A fitted model's guesses for known or invented materials (not first-principles results).

Calculations on TaNi3Pt3 (P63/m) with ML-r2SCAN meta-GGA yield a plasma frequency of 2.64 eV. With ML-HSE06 hybrid DFT, we obtain for Si on N's site in ZnCN2 (I-42d) (remark: further charges may be stable) a (0/1-) acceptor level above the valence band of 2.89 eV.